{"compound": "Fe0.82B0.09Ti0.09 amorphous alloy", "method": "ML-r2SCAN", "remark": "a learned potential made the glass", "formation energy per atom [eV/atom]": 0.06}
{"compound": "a-Ta0.69P0.22K0.09O2.32", "method": "ML-r²SCAN+rVV10", "remark": "a learned potential made the glass", "formation energy per atom [eV/atom]": -2.87}
{"compound": "a-Ca0.49Se0.47Sb0.04", "method": "ML-r²SCAN+rVV10", "remark": "a learned potential made the glass", "formation energy per atom [eV/atom]": -1.58}
{"compound": "La0.53Mg0.47 amorphous alloy", "method": "ML-r2SCAN", "remark": "a learned potential made the glass", "formation energy per atom [eV/atom]": 0.02}
{"compound": "a-B-Si-N (29 at.% Si and 26 at.% N, balance B, 2.796 g/cc)", "method": "ML-r²SCAN+rVV10", "remark": "a learned potential made the glass", "formation energy per atom [eV/atom]": -0.26}
{"compound": "a-Sn0.46Si0.37Zn0.17O1.83", "method": "ML-r²SCAN+rVV10", "remark": "a learned potential made the glass", "formation energy per atom [eV/atom]": -2.16}
{"compound": "W0.69Cu0.21Hf0.1 amorphous alloy", "method": "ML-r2SCAN", "remark": "a learned potential made the glass", "formation energy per atom [eV/atom]": 0.37}
{"compound": "a-Hf0.5Ti0.34W0.16O2.16", "method": "ML-r²SCAN+rVV10", "remark": "a learned potential made the glass", "formation energy per atom [eV/atom]": -3.28}
{"compound": "a-In0.73Mg0.18W0.09O1.55", "method": "ML-r²SCAN+rVV10", "remark": "a learned potential made the glass", "formation energy per atom [eV/atom]": -2.01}
{"compound": "a-Se0.82Ag0.12S0.06", "method": "ML-r²SCAN+rVV10", "remark": "a learned potential made the glass", "formation energy per atom [eV/atom]": 0.09}
{"compound": "a-Zr0.63Si0.28Ti0.09Ox", "method": "ML-r²SCAN+rVV10", "remark": "a learned potential made the glass", "formation energy per atom [eV/atom]": -3.41}
{"compound": "a-La0.74Zr0.26O1.63", "method": "ML-r²SCAN+rVV10", "remark": "a learned potential made the glass", "formation energy per atom [eV/atom]": -3.71}
{"compound": "a-Hf0.78Nb0.22Ox", "method": "ML-r²SCAN+rVV10", "remark": "a learned potential made the glass", "formation energy per atom [eV/atom]": -3.53}
{"compound": "amorphous Fe31Ni18Zr51", "method": "ML-r2SCAN", "remark": "a learned potential made the glass", "formation energy per atom [eV/atom]": -0.05}
{"compound": "amorphous Te7Se93", "method": "ML-r²SCAN+rVV10", "remark": "a learned potential made the glass", "formation energy per atom [eV/atom]": 0.09}
{"compound": "a-Ta0.49Bi0.33Zn0.12Al0.06O1.93", "method": "ML-r²SCAN+rVV10", "remark": "a learned potential made the glass", "formation energy per atom [eV/atom]": -2.47}
{"compound": "a-Hf0.44Si0.3Al0.26O1.87", "method": "ML-r²SCAN+rVV10", "remark": "a learned potential made the glass", "formation energy per atom [eV/atom]": -3.35}
{"compound": "amorphous Cu75Al25 oxide", "method": "ML-r²SCAN+rVV10", "remark": "a learned potential made the glass", "formation energy per atom [eV/atom]": -1.72}
{"compound": "a-La0.4Si0.37Mg0.23O1.57", "method": "ML-r²SCAN+rVV10", "remark": "a learned potential made the glass", "formation energy per atom [eV/atom]": -3.36}
{"compound": "a-Ta0.55Hf0.25Al0.2O2.17", "method": "ML-r²SCAN+rVV10", "remark": "a learned potential made the glass", "formation energy per atom [eV/atom]": -3.22}
{"compound": "amorphous As4Ge4Se81Te11", "method": "ML-r²SCAN+rVV10", "remark": "a learned potential made the glass", "formation energy per atom [eV/atom]": 0.05}
{"compound": "a-Si3C (2.981 g/cc)", "method": "ML-r²SCAN+rVV10", "remark": "a learned potential made the glass", "formation energy per atom [eV/atom]": 0.23}
{"compound": "a-Y0.4Ti0.4Zn0.13Zr0.07O1.67", "method": "ML-r²SCAN+rVV10", "remark": "a learned potential made the glass", "formation energy per atom [eV/atom]": -3.44}
{"compound": "amorphous P19As5Sb76", "method": "ML-r²SCAN+rVV10", "remark": "a learned potential made the glass", "formation energy per atom [eV/atom]": 0.14}
{"compound": "Fe0.77B0.21C0.02 amorphous alloy", "method": "ML-r2SCAN", "remark": "a learned potential made the glass", "formation energy per atom [eV/atom]": 0.04}
{"compound": "amorphous B44N32H24 at 2.492 g/cm³", "method": "ML-r²SCAN+rVV10", "remark": "a learned potential made the glass", "formation energy per atom [eV/atom]": -0.54}
{"compound": "Co0.47B0.21Ta0.19Si0.13 amorphous alloy", "method": "ML-r2SCAN", "remark": "a learned potential made the glass", "formation energy per atom [eV/atom]": -0.19}
{"compound": "a-Zr0.48Ge0.33Hf0.1B0.09O1.96", "method": "ML-r²SCAN+rVV10", "remark": "a learned potential made the glass", "formation energy per atom [eV/atom]": -2.92}
{"compound": "amorphous Pd60Al31Si9 oxide", "method": "ML-r²SCAN+rVV10", "remark": "a learned potential made the glass", "formation energy per atom [eV/atom]": -1.82}
{"compound": "W0.43Cu0.27P0.2B0.1 amorphous alloy", "method": "ML-r2SCAN", "remark": "a learned potential made the glass", "formation energy per atom [eV/atom]": 0.12}
{"compound": "a-Ge0.73Co0.27", "method": "ML-r2SCAN", "remark": "a learned potential made the glass", "formation energy per atom [eV/atom]": 0.18}
{"compound": "amorphous Mo70Si30 oxide", "method": "ML-r²SCAN+rVV10", "remark": "a learned potential made the glass", "formation energy per atom [eV/atom]": -2.42}